Q: What does ML-HSE give for TiSn7Se16 in Immm (remark: without LO-TO splitting)?
A: The top optical phonon is 267 cm-1.

Task: estimate the ML-r²SCAN+rVV10 result for SrTi3VO10 in P-1.
Answer: energy of formation -3.06 eV/atom

Task: estimate the ML-r²SCAN+rVV10 result for HfSiTiZrOx glass (Hf:Si:Ti:Zr = 72:15:8:5) (remark: a learned potential made the glass).
Answer: density 7.77 g/cm³

Q: What does ML-r²SCAN+rVV10 with HSE06 band edges give for I4/mmm In(110) on top of Ia-3 Gd2O3(110) (remark: this method failed a lab check; 4f levels left out)?
A: The electron barrier is 1.65 eV.